Estimates for ideal, clean interfaces

estimated r2SCAN+rVV10 run on Pm-3m YAg(100) on Pnma CsPbBr3(010) (remark: this method failed a lab check: work of separation) finished: work of separation = 1.78 J m⁻²
estimated r2SCAN+rVV10 run on Pm-3m BaSnO3(100) on Fm-3m PrN(100) finished: work of separation = 1.71 J m⁻²
estimated r2SCAN+rVV10 run on Cmcm HfSi2(010) on F-43m InP(100) (remark: this method failed a lab check: work of separation) finished: work of separation = 2.41 J m⁻²
estimated r2SCAN+rVV10 run on Co(0001) [P6_3/mmc] on a Ta4AlC3(0001) [P6_3/mmc] substrate finished: work of separation = 5.06 J m⁻²
estimated r2SCAN+rVV10 run on MgIn2S4(100) [Fd-3m] on a Ba4Sb2O(001) [I4/mmm] substrate finished: work of separation = 0.99 J m⁻²
estimated r2SCAN+rVV10 run on ZrNi3(0001) [P6_3/mmc] on a Ca(111) [Fm-3m] substrate finished: work of separation = 2.42 J m⁻²
estimated r2SCAN+rVV10 run on NbAu2(11-20) [P6/mmm] on an InSe(0001) [P-6m2] substrate (remark: this method failed a lab check: work of separation) finished: work of separation = 0.91 J m⁻²
estimated r2SCAN+rVV10 run on Pd(111) on FeSi-structured CoSi(001) (remark: this method has passed no lab check, and failed one on pairs that react) finished: work of separation = 3.81 J m⁻²
estimated r2SCAN+rVV10 run on NbGa3(001) [I4/mmm] on a Ti2AlN(0001) [P6_3/mmc] substrate finished: work of separation = 4.43 J m⁻²
estimated r2SCAN+rVV10 run on FeNi3(100) [Pm-3m] on a MnPt(001) [P4/mmm] substrate finished: work of separation = 4.67 J m⁻²
estimated r2SCAN+rVV10 run on ThRh3(110) [Pm-3m] on a Ge3N4(10-10) [P31c] substrate (remark: this method failed a lab check: work of separation) finished: work of separation = 3.51 J m⁻²
estimated r2SCAN+rVV10 run on Pm-3m CuAu3(110) on Pbca PdSe2(001) (remark: this method failed a lab check: work of separation) finished: work of separation = 1.17 J m⁻²
estimated r2SCAN+rVV10 run on Ti3Al(20-21) [P6_3/mmc] on a V2AlC(0001) [P6_3/mmc] substrate finished: work of separation = 4.99 J m⁻²
estimated r2SCAN+rVV10 run on Al(100) [Fm-3m] on a Cu3NbS4(100) [P-43m] substrate (remark: this method failed a lab check: work of separation) finished: work of separation = 1 J m⁻²
estimated r2SCAN+rVV10 run on Ta3AlC2(0001) [P6_3/mmc] on a MoB(001) [I4_1/amd] substrate finished: work of separation = 5.83 J m⁻²
estimated r2SCAN+rVV10 run on Pb(111) on B-terminated aluminium diboride-structured YB2(0001) (remark: this method has passed no lab check, and failed one on pairs that react) finished: work of separation = 2.25 J m⁻²
estimated r2SCAN+rVV10 run on Nb3Ge(100) [Pm-3n] on a Ni2Si(001) [Pnma] substrate finished: work of separation = 4.42 J m⁻²
estimated r2SCAN+rVV10 run on CoAl(110) on In2O3(11−20) (corundum structure) (remark: this method failed a lab check: a work of adhesion's change between two substrates) finished: work of separation = 2.19 J m⁻²
estimated r2SCAN+rVV10 run on P63/mmc Hf(10-11) on P63/mmc AgAlO2(10-10) (remark: this method failed a lab check: work of separation) finished: work of separation = 3.6 J m⁻²
estimated r2SCAN+rVV10 run on K(110) on rock salt-structured ScN(001) (remark: this method failed its lab check) finished: work of separation = 0.44 J m⁻²
estimated r2SCAN+rVV10 run on CsPbF3(100) [Pm-3m] on an AlInP2(100) [P-4m2] [zincblende (110)] substrate finished: work of separation = 0.77 J m⁻²
estimated r2SCAN+rVV10 run on P63/mmc Co(0001) on P6/mmm YSi2(10-10) finished: work of separation = 3.22 J m⁻²
estimated r2SCAN+rVV10 run on W(110) [Pm-3n] on a ScB12(110) [Fm-3m] substrate finished: work of separation = 5.63 J m⁻²
estimated r2SCAN+rVV10 run on Ru7B3(0001) [P6_3mc] on a RuAl(111) [Pm-3m] substrate finished: work of separation = 4.93 J m⁻²